Properties predicted by machine learning for real and hypothetical materials.

When tetragonal PmScSiO5 in P4/nmm, #129 (temperature: 300 K) is calculated with ML-DFT-r2SCAN, the κ_lat without phonon-isotope scattering is 4.3 W/(m K).
When CuMgGaTe3 in C2221 (temperature: 300) is calculated with ML-r2SCAN+rVV10, the average lattice thermal conductivity κL at 300 K without isotope scattering (Boltzmann transport equation, r2SCAN) is 8.0 W/(m K).
When CoAgNO4 in P1 (temperature: 300) is calculated with ML-DFT-r2SCAN, the average lattice thermal conductivity κL at 300 K without isotope scattering (Boltzmann transport equation, r2SCAN) is 1.08 W/(m K).
We ran ML-DFT-r2SCAN on tetragonal MnFe2S4 in I-42m, #121 (temperature: 300) and found that its average lattice thermal conductivity κL at 300 K without isotope scattering (Boltzmann transport equation, r2SCAN) is 11.4 W/(m K).
We ran ML-DFT-r2SCAN on orthorhombic Na2BaGa4Si4O16 in Iba2, #45 (temperature: 300 K) and found that its κ_lat without phonon-isotope scattering is 2.08 W/(m K).
When orthorhombic SrScO(BO3) in Pnma, #62 (temperature: 300 K) is calculated with ML-DFT-r2SCAN, the κ_lat without phonon-isotope scattering is 3.08 W/(m K).
When orthorhombic Zn2TaN3 in Imm2, #44 (temperature: 300) is calculated with ML-DFT-r2SCAN, the average lattice thermal conductivity κL at 300 K without isotope scattering (Boltzmann transport equation, r2SCAN) is 41 W/(m K).
We ran ML-r2SCAN+rVV10 on tetragonal Ag6TaNbS8 in P-4m2, #115 (temperature: 300 K) and found that its κ_lat without phonon-isotope scattering is 1.53 W/(m K).
We ran ML-r2SCAN+rVV10 on tetragonal RhGaGeSe4 in I-4, #82 (temperature: 300) and found that its average lattice thermal conductivity κL at 300 K without isotope scattering (Boltzmann transport equation, r2SCAN) is 6.8 W/(m K).
When orthorhombic VReN4H4 in Pmma, #51 is calculated with ML-DFT-r2SCAN, the average lattice thermal conductivity κL at 300 K without isotope scattering (Boltzmann transport equation, r2SCAN) is 29.1 W/(m K).
We ran ML-DFT-r2SCAN on tetragonal chromium orthoniobate in P-421m, #113 and found that its average lattice thermal conductivity κL at 300 K without isotope scattering (Boltzmann transport equation, r2SCAN) is 9.8 W/(m K).
We ran ML-r2SCAN+rVV10 on orthorhombic Cs2In2NiTe4 in C222, #21 (temperature: 300 K) and found that its κ_lat without phonon-isotope scattering is 0.76 W/(m K).
When H12C7N6O4 in R3m (at 300 K) is calculated with ML-DFT-r2SCAN, the κ_lat without phonon-isotope scattering is 2.51 W/(m K).
When monoclinic Rb2PoSe4 in C2/m, #12 (temperature: 300 K) is calculated with ML-r2SCAN+rVV10, the κ_lat without phonon-isotope scattering is 0.80 W/(m K).
When AgAlO2 in P63/mmc (at 300 K) is calculated with ML-DFT-r2SCAN, the κ_lat without phonon-isotope scattering is 46 W/(m K).
When orthorhombic rubidium orthoborate in Pnnn, #48 (temperature: 300 K) is calculated with ML-DFT-r2SCAN, the κ_lat without phonon-isotope scattering is 0.78 W/(m K).
We ran ML-r2SCAN+U on orthorhombic MnInSbO6 in Pbcn, #60 (temperature: 300 K) and found that its κ_lat without phonon-isotope scattering is 15.2 W/(m K).
We ran ML-DFT-r2SCAN on rhombohedral ordered BeTe0.75S0.25 in R3m, #160 and found that its average lattice thermal conductivity κL at 300 K without isotope scattering (Boltzmann transport equation, r2SCAN) is 46 W/(m K).
When tetragonal Ag2InSbSe4 in I-42m, #121 is calculated with ML-DFT-r2SCAN, the average lattice thermal conductivity κL at 300 K without isotope scattering (Boltzmann transport equation, r2SCAN) is 0.48 W/(m K).
We ran ML-r2SCAN+rVV10 on trigonal Hf2TiPb3O9 in P-3, #147 and found that its average lattice thermal conductivity κL at 300 K without isotope scattering (Boltzmann transport equation, r2SCAN) is 1.88 W/(m K).
We ran ML-DFT-r2SCAN on monoclinic ZnGeAsP in Cc, #9 (temperature: 300 K) and found that its κ_lat without phonon-isotope scattering is 24.2 W/(m K).
When rhombohedral AgZnF6 in R-3, #148 (temperature: 300 K) is calculated with ML-DFT-r2SCAN, the κ_lat without phonon-isotope scattering is 4.9 W/(m K).
We ran ML-DFT-r2SCAN on Cs4B9Se9 in P-1 (at 300 K) and found that its κ_lat without phonon-isotope scattering is 0.313 W/(m K).
When tetragonal ordered BaSe0.25S0.75 in P4/mmm, #123 (temperature: 300 K) is calculated with ML-r2SCAN+rVV10, the κ_lat without phonon-isotope scattering is 5.1 W/(m K).
We ran ML-r2SCAN+U on tetragonal Cs3V4O4F8 in I4mm, #107 (temperature: 300 K) and found that its κ_lat without phonon-isotope scattering is 1.92 W/(m K).
When rhombohedral Na3CuTa4O12 in R3, #146 is calculated with ML-DFT-r2SCAN, the average lattice thermal conductivity κL at 300 K without isotope scattering (Boltzmann transport equation, r2SCAN) is 2.74 W/(m K).
We ran ML-r2SCAN+rVV10 on InBiTe3 in R3m (at 300 K) and found that its κ_lat without phonon-isotope scattering is 0.82 W/(m K).
We ran ML-r2SCAN+U on tetragonal SRhGeO6 in P42nm, #102 (temperature: 300 K) and found that its κ_lat without phonon-isotope scattering is 22.8 W/(m K).
When triclinic ordered PbSe0.875S0.125 in P-1, #2 is calculated with ML-r2SCAN+D4, the average lattice thermal conductivity κL at 300 K without isotope scattering (Boltzmann transport equation, r2SCAN) is 0.94 W/(m K).
We ran ML-DFT-r2SCAN on triclinic CsGaSi7Ge12 in P1, #1 (temperature: 300) and found that its average lattice thermal conductivity κL at 300 K without isotope scattering (Boltzmann transport equation, r2SCAN) is 8.6 W/(m K).
When orthorhombic CdAl2GeAs4 in Pmn21, #31 (temperature: 300) is calculated with ML-DFT-r2SCAN, the average lattice thermal conductivity κL at 300 K without isotope scattering (Boltzmann transport equation, r2SCAN) is 13.4 W/(m K).
We ran ML-r2SCAN+rVV10 on tetragonal Lu2Cd4TeSe6 in P-4, #81 (temperature: 300 K) and found that its κ_lat without phonon-isotope scattering is 1.72 W/(m K).